Output of a DFT surrogate for possibly hypothetical materials

crystal & space group & functional & shear modulus [GPa] \\
\hline
CuFeTc & P$\bar{3}$1c & ML-r2SCAN & 79 \\
LiMgSc$_2$N & P4/mmm & ML-r2SCAN & 64 \\
Pt12CuIn3 & P4/mmm & ML-r2SCAN & 65 \\
SnRb$_2$SrS$_4$ & P2/m & ML-r²SCAN+rVV10 & 21 \\
Cd$_2$SeO & R3m & ML-r2SCAN & 14 \\
Y8GeZr4S3 & Pmm2 & ML-r2SCAN & 42 \\
YRh3B & I-42m & ML-r2SCAN & 79 \\
Ga$_2$Sr$_2$Te$_5$ & Pna2$_1$ & ML-r2SCAN & 15 \\
V$_2$TiO$_7$ & Pa$\bar{3}$ & ML-r²SCAN+U & 37 \\
Gd2NbO5 & Cm & ML-r²SCAN+U & 58 \\
Sc4CoPt2 & Amm2 & ML-r2SCAN & 35 \\
BiTe$_{15}$Rh$_7$S$_{43}$ & Pn$\bar{3}$ & ML-r2SCAN & 22 \\
ZnAgH$_2$F & Pmm2 & ML-r2SCAN & 15 \\
ZrCu$_2$Rb$_2$Te$_4$ & C222 & ML-r²SCAN+rVV10 & 16 \\
TaRb$_2$SbO$_6$ & Fm$\bar{3}$m & ML-r2SCAN & 134 \\
PbAgRbAs$_2$S$_5$ & P$\bar{1}$ & ML-r²SCAN+rVV10 & 12 \\